## Li2MgBr4 (Fmmm)
ML-r²SCAN+rVV10 results
hole mass: 1.75 m_e

## rhombohedral Ag₃CsK₂P₂ (No. 166)
ML-r²SCAN+rVV10 results
hole mass: 0.84 m_e

## rhombohedral InSe₆Y₃ (No. 146)
ML-r²SCAN results
hole mass: 1.03 m_e

## Li4YH7 (Cmce)
ML-HSE06 with spin-orbit coupling where it matters, averaged at 300 K results
mean hole mass in HSE06: 0.72 mₑ

## monoclinic Cl₆CrKTl₂ (No. 14)
ML-r²SCAN+U+rVV10 results
hole mass: 3.5 m_e

## monoclinic CaCd₃F₂N₂ (No. 8)
ML-r²SCAN results
hole mass: 2.24 m_e

## rhombohedral La₆S₁₂U (No. 148)
ML-r²SCAN+rVV10 results
hole mass: 3.02 m_e

## Ba7Na11CdP9 (P4/ncc)
ML-r²SCAN+rVV10 results
hole mass: 0.95 m_e

## triclinic C₁₄H₁₄O₂As (No. 2)
ML-r²SCAN+rVV10 results
hole mass: 8.3 m_e

## orthorhombic bismuthyl nitrate (No. 39)
ML-r²SCAN, without spin-orbit coupling, averaged at 300 K, over all directions results
mean hole mass: 3.4 mₑ

## orthorhombic Al₂MoNb₁₄O₄₇Pb₇ (No. 36)
ML-r²SCAN results
hole mass: 13.8 m_e

## monoclinic SnC₂H₆F₂ (No. 14)
ML-r²SCAN+rVV10 results
hole mass: 2.27 m_e

## triclinic Cd₂Cu₆Ge₃In₄Te₂₀Zn₃ (No. 2)
ML-r²SCAN+rVV10 results
hole mass: 0.67 m_e

## triclinic GdGeO₇SiTb (No. 2)
ML-r²SCAN results
hole mass: 7.4 m_e

## monoclinic C₁₆H₆O₈Zn₂ (No. 15)
ML-r²SCAN+rVV10 results
hole mass: 7.7 m_e

## K4BeZn6H18 (P4bm)
ML-r²SCAN results
hole mass: 1.05 m_e

## Ca6RuN5 (P63/mcm)
ML-r²SCAN results
hole mass: 8.5 m_e

## monoclinic AsF₉MoO (No. 14)
ML-r²SCAN+rVV10 results
hole mass: 37 m_e

## monoclinic Ag₃H₂₅C₂₄N₁₃O₁₄ (No. 15)
an ML model of a calculation of effective masses (r²SCAN on HSE06's structure, without spin-orbit coupling) results
mean hole mass: 10.5 mₑ

## monoclinic KNaSe₃Zr (No. 15)
ML-r²SCAN+rVV10 results
hole mass: 0.94 m_e

## monoclinic CeLi₂O₄Rb₂ (No. 12)
ML-r²SCAN results
hole mass: 5.3 m_e

## monoclinic BrClCsITl₂ (No. 11)
ML-r²SCAN+rVV10 results
hole mass: 1.21 m_e

## rhombohedral CaI₆Pu (No. 148)
ML-r²SCAN+rVV10 results
hole mass: 2.22 m_e

## trigonal F₁₂Fe₅O₈V₄ (No. 156)
ML-r²SCAN+U results
hole mass: 19.7 m_e

## monoclinic AgAlOS (No. 14)
ML-r²SCAN results
hole mass: 1.59 m_e

## Sr2MnSi2O7 (P-421m)
ML-r²SCAN+U results
hole mass: 19.4 m_e

## C10H10P4O (Cc)
ML-r²SCAN+rVV10 results
hole mass: 7.8 m_e

## K4Nb2Zr8O23 (P-1)
ML-r²SCAN results
hole mass: 9.2 m_e

## tetragonal Cs₂F₅HOZr (No. 107)
ML-r²SCAN results
hole mass: 10.6 m_e

## triclinic C₂₄H₁₈Cl₄N₂O₈ (No. 2)
ML-r²SCAN+rVV10 results
hole mass: 8.4 m_e

## cubic CaCs₂F₆Hg (No. 225)
ML-r²SCAN+rVV10 results
hole mass: 2.97 m_e

## orthorhombic O₂S₂SnSr₂ (No. 35)
ML-r²SCAN+U results
hole mass: 1.38 m_e